ML estimates for real and hypothetical materials (not simulated directly).

Crystal  Space group  Theory  Result
SrBi3O5(OH)  Pna2_1  ML-r²SCAN  estimated derivative of the band gap with respect to ln V 1.60 eV
rhombohedral bismuth(0001)/cubic potassium oxide (110)  -  ML-r²SCAN+rVV10  shortest interatomic distance across the interface 2.20 Å